Output of a DFT surrogate

We ran ML-r²SCAN on Ge₃Li₂Na₄O₉ in P-1 and found that its Tr(κL)/3 of the isotopically pure material at 300 K (BTE, r2SCAN functional) is 2.23 W/m·K. When BeGeO₃ in Pm is calculated with ML-r²SCAN, the E_f is -2.22 eV per atom. We ran ML-HSE06 on CdCuF₆Mg in Pnnm and found that its ion-clamped dielectric constant is 2.23. When C₃Ga₂Ta₅ in R-3m is calculated with ML-r²SCAN, quasi-harmonic to first order, the average linear CTE at 300 K (r2SCAN) is 6.4 ×10⁻⁶ K⁻¹. When GdLa₂O₆W in C2/m is calculated with ML-r²SCAN+U, the average electron effective mass is 1.78 m0. When Nb₃Zn₅(01-15) in R-3m is calculated with ML-r²SCAN, the surface energy is 2.07 J/m2. When a crystalline Ti₃Ir/amorphous HfO₂ stack, interfacial oxygen 7 nm⁻² is calculated with ML-r²SCAN (remark: a learned potential made the glass; this method failed a lab check), the effective workfunction Φ_eff is 3.84 eV. When Ba₃Nb₄O₁₅Ti in P4bm is calculated with ML-r²SCAN, the ε(0) is 71. We ran ML-r²SCAN+rVV10 on glassy Al₀.₅₂Si₀.₂₆B₀.₂₂O₀.₉₉N₀.₄₃ (remark: a learned potential made the glass) and found that its E_form is -2.38 eV per atom. When ZnO(10-10) covered by Pd₂Ga is calculated with ML-r²SCAN, the interfacial energy γ is 1.28 J/m2. When the (10-10) surface of Ba3Sr3PaSbN in P-6 is calculated with ML-r²SCAN+rVV10, the workfunction is 2.49 eV. We ran ML-RPBE on AgBa₂Pt₄Zn₃(112) in P-4m2 and found that its *COOH adsorption energy ΔE from RPBE is -0.94 eV. When As₁₀B₉Ga₆P₅ in Pmc2₁ (T/K = 300) is calculated with ML-r²SCAN, the lattice thermal conductivity without isotope scattering is 55 W/m·K. When AuGa₃InRhSr₄ in I4mm is calculated with ML-r²SCAN, the room-temperature resistivity is 63 μΩ cm. When interstitial P (Pᵢ) in AlIn₇P₈ in F-43m is calculated with ML-r²SCAN with HSE06 band edges (remark: further charges may be stable), the (0/-) charge transition level above the VBM is 1.23 eV. We ran ML-r²SCAN+rVV10 on Ni(001) in contact with TiSi(210) (remark: this method failed a lab check) and found that its reversible work per unit area to separate the interface into two free surfaces is 4.26 J/m2. We ran ML-r²SCAN on BaSrCo4 in Imm2 and found that its plasma energy is 2.32 eV. We ran ML-DD-RSH-CAM on Br vacancy in Cs6NBr3 in Ibca (remark: further charges may be stable) and found that its (0/-) charge transition level above the VBM is 2.63 eV. We ran ML-r²SCAN on EuSnF7 in P21/c and found that its average electron effective mass is 34 m0. When MoO₆Sr₂V in C2/m is calculated with ML-r²SCAN+U and HSE06, the ε(0) is 32.4. When the interchange of one Pd atom and one La atom in LaP₆Pd₄ in C2/c (charge: 0) is calculated with ML-r²SCAN, the formation energy of a pair of neighbouring anti-site defects is 4.05 eV. When C₁₄H₆Na₂O₁₈Tb₂ in P-1 is calculated with ML-r²SCAN+rVV10, the E_f is -1.38 eV per atom. We ran ML-r²SCAN+rVV10 on glassy La₆₈P₁₇Si₁₀H₅ (mass density 2.358 g cm⁻³) (remark: a learned potential made the glass) and found that its E_form is -0.64 eV per atom. When FeTe₃Zn₂(100) in Cmc2₁ is calculated with ML-r²SCAN+rVV10, the surface energy is 0.39 J/m2. When interstitial N in Ac4N2Te2S in C2/m is calculated with ML-HSE06 (remark: further charges may be stable), the (0/-) charge transition level above the VBM is 1.02 eV. When AlEr₇Ge₇Mn₈Sm(103) in P2₁2₁2₁ is calculated with ML-r²SCAN, the surface energy is 1.43 J/m2. When the Cr₃C₂(001)/LiNbO₂(0001) interface is calculated with ML-r²SCAN+rVV10 with HSE06 band edges (remark: this method failed a lab check), the electron barrier height is 2.23 eV. We ran ML-PBEsol on NaNbRhS₆Sr in F-43m and found that its shear elastic modulus is 25.6 GPa. We ran ML-HSE06 on a Mg-on-Ga substitution (MgGa) in Ca₃Ga₂P₄ in C2/c (remark: further charges may be stable) and found that its (0/-) charge transition level above the VBM is 0.00 eV. When TiO₂(110) (P4₂/mnm) on LiI(111) is calculated with ML-r²SCAN+rVV10 with HSE06 band edges, the valence-band edge of TiO₂ above that of LiI is -2.28 eV. We ran ML-r²SCAN+rVV10 on glassy GeO₂-TiO₂ (molar ratio 54:46) (remark: a learned potential made the glass) and found that its Young's modulus E is 69 GPa. When NiSn₂(210) in P-4m2 is calculated with ML-PBEsol, the workfunction is 4.42 eV.